- orthorhombic CaH2(011)/cubic BP(110) junction: ML-r2SCAN+rVV10 with HSE06 band edges valence offset (film less substrate) -1.61 eV
- orthorhombic Ag8Cu4Zn3Sc4 (Amm2, #38): ML-r2SCAN predicted band gap 0.00 eV